# Predictions of a model fitted to DFT for possibly hypothetical materials (not first-principles results)

When Cd<sub>2</sub>La [P6/mmm] is calculated with ML-r²SCAN, the modulus of rigidity is 23.0 GPa.

We ran ML-r²SCAN+rVV10 on amorphous Se52Ge21S27 (remark: a learned potential made the glass) and found that its density (d) is 3.58 g/cm³.

We ran ML-r²SCAN on Ir<sub>2</sub>V<sub>5</sub>Nb [P-4m2] and found that its plasma energy is 3.96 eV.

When a (101) slab of Y<sub>2</sub>Te<sub>2</sub>O<sub>5</sub> [P2<sub>1</sub>/m] (from the bulk band edges) is calculated with ML-r²SCAN, the ionization potential (IP) is 4.82 eV.

When AlZn<sub>2</sub>AsO<sub>6</sub> [C2/c] is calculated with ML-r²SCAN+U, the B<sub>0</sub> is 179 GPa.

When SnBa<sub>4</sub>Te<sub>5</sub>C<sub>12</sub>S<sub>18</sub> [C2/c] is calculated with ML-r²SCAN and r²SCAN+rVV10, the static ε<sub>r</sub> is 9.6.

When the junction between HgMgSe (25% Hg) and Zn<sub>0.3125</sub>Mg<sub>0.6875</sub>Se<sub>0.1875</sub>Te<sub>0.8125</sub>, coherently strained to (001)-oriented GaSb is calculated with ML-HSE06 with spin–orbit coupling (remark: this method failed a lab check), the band offset VBM(first layer) − VBM(second layer) is -0.65 eV.

When Sb vacancy diffusion in MgLaBaSbO<sub>6</sub> [Pc] (ion charge: 2, path: the easiest) is calculated with ML-HSE06 on a learned potential's paths, the E<sub>m</sub> is 2.79 eV.

When WOs<sub>4</sub>Mn<sub>3</sub>Ca<sub>8</sub>O<sub>24</sub> [Pm-3m] is calculated with ML-r²SCAN+U, the B<sub>0</sub> is 164 GPa.

We ran ML-r²SCAN on a (112) slab of ZnV<sub>4</sub>Ge [P4/mcc] and found that its WF is 4.03 eV.

We ran ML-r²SCAN+rVV10 with HSE06 band edges on the SrGd<sub>2</sub>O<sub>4</sub> (001)/SnO<sub>2</sub> (110) interface (remark: 4f levels left out) and found that its band offset VBM(film) − VBM(substrate) is 1.31 eV.

When C<sub>12</sub>H<sub>12</sub>Ag<sub>2</sub>RhN<sub>8</sub> [P-42<sub>1</sub>c] is calculated with ML-r²SCAN+rVV10, the m<sub>h</sub>* is 9.0 m₀.

We ran ML-HSE06 with spin–orbit coupling on the junction between AlGaN (62.5% Al) and In<sub>0.0625</sub>Al<sub>0.1875</sub>Ga<sub>0.75</sub>N, coherently strained to (0001)-oriented Al<sub>0.5</sub>Ga<sub>0.5</sub>N (remark: this method failed a lab check) and found that its band offset VBM(first layer) − VBM(second layer) is -0.45 eV.

We ran ML-RPBE on a (110) slab of Rh<sub>2</sub>InMnTiZr<sub>2</sub> [P-42m] and found that its DFT-RPBE adsorption energy E<sub>ads</sub> of H is -0.70 eV.

When the junction between InAlAs (56.25% In) and In<sub>0.375</sub>Al<sub>0.25</sub>Ga<sub>0.375</sub>As<sub>0.5625</sub>P<sub>0.4375</sub>, coherently strained to (001)-oriented GaAs is calculated with ML-HSE06 with spin–orbit coupling (remark: this method failed a lab check), the band offset CBM(second layer) − CBM(first layer) is 0.13 eV.

We ran ML-r²SCAN+rVV10 with HSE06 band edges on Ni<sub>3</sub>Ge (110)/Ag<sub>2</sub>GeO<sub>3</sub> (011) (remark: this method failed a lab check) and found that its Schottky barrier to the conduction band is -0.01 eV.

When a (01-18) slab of ZnAu<sub>4</sub>Mg<sub>2</sub>Sc [R-3m] is calculated with ML-r²SCAN, the WF is 4.07 eV.

We ran ML-HSE06 on KH2PO3Se [Cm] and found that its ε<sub>inf</sub> is 2.73.

When the junction between Ba<sub>0.5</sub>Pb<sub>0.5</sub>Hf<sub>0.25</sub>Sn<sub>0.75</sub>O<sub>3</sub> and Ba<sub>0.5</sub>Pb<sub>0.5</sub>Zr<sub>0.5</sub>Ge<sub>0.5</sub>O<sub>3</sub>, coherently strained to (001)-oriented PrScO<sub>3</sub> is calculated with an ML model of a dielectric-dependent hybrid with spin–orbit coupling (remark: this method failed a lab check), the band offset CBM(second layer) − CBM(first layer) is 0.51 eV.

We ran ML-DD-RSH-CAM on the W<sub>As</sub> defect in Ba<sub>3</sub>Si<sub>2</sub>As<sub>4</sub> [C2/c] (remark: further charges may be stable) and found that its ε(+/0) − E<sub>v</sub> is 0.76 eV.

We ran an ML model of a dielectric-dependent hybrid with spin–orbit coupling on the junction between BiInO<sub>3</sub> and PbHfO<sub>3</sub>, coherently strained to (001)-oriented BiScO<sub>3</sub> (remark: this method failed a lab check) and found that its band offset VBM(first layer) − VBM(second layer) is -0.04 eV.

When P-6m2 MoC(10-10) on Cmc21 Sr2Nb2O7(010) is calculated with ML-r²SCAN+rVV10 (remark: this method failed a lab check), the work of separation is 0.63 J/m².

We ran ML-r²SCAN on a (001) slab of Y<sub>3</sub>O<sub>4</sub>Cl [C2/m] and found that its ionization potential (IP) is 7.02 eV.

When Fe<sub>2</sub>Sb<sub>3</sub>As<sub>3</sub>O<sub>12</sub> [P2<sub>1</sub>/c] is calculated with ML-r²SCAN+U and HSE06, the ε<sub>inf</sub> is 3.88.

We ran ML-r²SCAN on a (111) slab of Ir<sub>2</sub>FeB [Pnma] and found that its WF is 4.82 eV.

We ran ML-r²SCAN on a (11-1) slab of GaCuRbTe<sub>3</sub> [P2<sub>1</sub>/c] and found that its ionization potential (IP) is 4.47 eV.

When BeS [F-43m] is calculated with ML-r²SCAN (remark: without LO-TO splitting), the highest Γ-point phonon frequency is 567 cm^-1.

When amorphous B68Mo17Ga15 oxide is calculated with ML-r²SCAN+rVV10 (remark: a learned potential made the glass), the E-modulus is 39.2 GPa.

We ran ML-RPBE on the (111) surface of RuTiZn6 [Fm-3m] and found that its DFT-RPBE adsorption energy E<sub>ads</sub> of H is -0.48 eV.

When Sr2PtBi3 [Pmm2] is calculated with ML-r²SCAN+rVV10, the plasma energy is 3.28 eV.

We ran ML-r²SCAN+U on a (110) slab of VAlO<sub>4</sub> [C2/m] and found that its surface formation energy is 0.74 J/m².

We ran ML-PBEsol on Zr<sub>16</sub>P<sub>4</sub>C<sub>3</sub>N<sub>9</sub> [P-4m2] and found that its heat of formation is -1.60 eV per atom.